# Surrogate-model predictions for real and hypothetical materials (not simulated directly)

orthorhombic CrGaCuO4 (C222_1) / ML-r2SCAN meta-GGA / vibrational free energy (600 K) -30 meV/atom
amorphous Zr66La28Hf6 oxide / ML-r2SCAN with HSE06's shift (remark: a learned potential made the glass; this method failed a lab check) / refractive index at 633 nm 2.138
tetragonal MgSi3Y12 (P4/mmm) / ML-r2SCAN meta-GGA / density 4.43 g/cm³
Fm-3m Cu(100) on R3m InSe(0001) / ML-r2SCAN+rVV10 / interface dipole 0.15 eV